formula  symmetry  functional  remark  result
Ca$_2$Pt$_8$Sn  Amm2, No. 38  ML-r2SCAN meta-GGA  -  plasma frequency 3.58 eV
monolayer Bi2Te3 on Rh(111)  -  ML-r2SCAN+rVV10 with HSE06 band edges  this method failed a lab check  electron barrier -0.59 eV
Pt$_2$AuSn$_6$(11$\bar{2}$1) surface  P$\bar{3}$1m, No. 162  ML-r2SCAN meta-GGA  -  surface energy 0.64 J/m2
CeVMoO6  P21212  ML-HSE06 hybrid DFT  -  formation energy -2.73 eV/atom